Values estimated by a neural network for materials that may not exist (not simulated directly).

Sc2Zr2BiAs (I4mm, #107) was studied in ML-r2SCAN meta-GGA, where its product of resistivity and electron mean free path along the most favourable axis equals 12.9 ×10⁻¹⁶ Ω m².
CoRh2Zn5 (I4/mmm, #139) was studied in ML-r2SCAN meta-GGA, where its product of resistivity and electron mean free path along the most favourable axis equals 16.7 ×10⁻¹⁶ Ω m².
Sr3Pt4Al4 (Cmcm, #63) was studied in ML-r2SCAN meta-GGA, where its product of resistivity and electron mean free path along the most favourable axis equals 20.0 ×10⁻¹⁶ Ω m².
Within ML-r2SCAN meta-GGA, PdNi4Pt4 (I4/mmm, #139) is found to have a product of resistivity and electron mean free path along the most favourable axis of 7.3 ×10⁻¹⁶ Ω m².
Within ML-r2SCAN meta-GGA, OsSiTa2 (Cmmm) is found to have a product of resistivity and electron mean free path along the most favourable axis of 10.1 ×10⁻¹⁶ Ω m².
Ti4CoSb5 (C2/m) was studied in ML-r2SCAN meta-GGA, where its product of resistivity and electron mean free path along the most favourable axis equals 18.6 ×10⁻¹⁶ Ω m².
Y6AsS5 (C2/m, #12) was studied in ML-r2SCAN+rVV10, where its product of resistivity and electron mean free path along the most favourable axis equals 13.4 ×10⁻¹⁶ Ω m².
Within ML-r2SCAN meta-GGA, ScMgRh4Al2 (P4/mmm, #123) is found to have a product of resistivity and electron mean free path along the most favourable axis of 19.2 ×10⁻¹⁶ Ω m².
Sc5Rh2 (C2/c, #15) was studied in ML-r2SCAN meta-GGA, where its product of resistivity and electron mean free path along the most favourable axis equals 22.1 ×10⁻¹⁶ Ω m².
Ca2Pt3ZnSi4 (P-4m2, #115) was studied in ML-r2SCAN meta-GGA, where its product of resistivity and electron mean free path along the most favourable axis equals 10.6 ×10⁻¹⁶ Ω m².
Within ML-r2SCAN meta-GGA, MnNb4V6Cr2Fe3 (Immm, #71) is found to have a product of resistivity and electron mean free path along the most favourable axis of 10.1 ×10⁻¹⁶ Ω m².
Within ML-r2SCAN meta-GGA, Rh2In (R3m, #160) is found to have a product of resistivity and electron mean free path along the most favourable axis of 9.6 ×10⁻¹⁶ Ω m².
V4FeRh3 (Pmmm, #47) was studied in ML-r2SCAN meta-GGA, where its product of resistivity and electron mean free path along the most favourable axis equals 7.7 ×10⁻¹⁶ Ω m².
Zr3Sc9Ge2Mo5As14 (Cmmm, #65) was studied in ML-r2SCAN meta-GGA, where its product of resistivity and electron mean free path along the most favourable axis equals 24.8 ×10⁻¹⁶ Ω m².
Zn2In7GaAs2Ru3 (P-42m, #111) was studied in ML-r2SCAN meta-GGA, where its product of resistivity and electron mean free path along the most favourable axis equals 28.8 ×10⁻¹⁶ Ω m².
Lu2Co5SnB2 (Cm, #8) was studied in ML-r2SCAN meta-GGA, where its product of resistivity and electron mean free path along the most favourable axis equals 19.5 ×10⁻¹⁶ Ω m².
Within ML-r2SCAN meta-GGA, Mg3W4Ge (I4/mmm, #139) is found to have a product of resistivity and electron mean free path along the most favourable axis of 13.8 ×10⁻¹⁶ Ω m².
In5Al6 (Immm, #71) was studied in ML-r2SCAN meta-GGA, where its product of resistivity and electron mean free path along the most favourable axis equals 8.5 ×10⁻¹⁶ Ω m².
BaAgInBi2 (I-4m2, #119) was studied in ML-r2SCAN+rVV10, where its product of resistivity and electron mean free path along the most favourable axis equals 98 ×10⁻¹⁶ Ω m².
Within ML-r2SCAN+rVV10, ZrGaSn2As4 (I-42m) is found to have a product of resistivity and electron mean free path along the most favourable axis of 22.9 ×10⁻¹⁶ Ω m².
LaCu2Ga2 (C2/c, #15) was studied in ML-r2SCAN meta-GGA, where its product of resistivity and electron mean free path along the most favourable axis equals 15.6 ×10⁻¹⁶ Ω m².
Within ML-r2SCAN meta-GGA, Th3La3AlBi2 (P-62m, #189) is found to have a product of resistivity and electron mean free path along the most favourable axis of 26.0 ×10⁻¹⁶ Ω m².
Within ML-r2SCAN meta-GGA, Zr18Ga6Ag3Sn3Rh4 (P-1, #2) is found to have a product of resistivity and electron mean free path along the most favourable axis of 22.9 ×10⁻¹⁶ Ω m².
Within ML-r2SCAN meta-GGA, CaZr3Ga6Cu8Bi2 (Amm2) is found to have a product of resistivity and electron mean free path along the most favourable axis of 20.4 ×10⁻¹⁶ Ω m².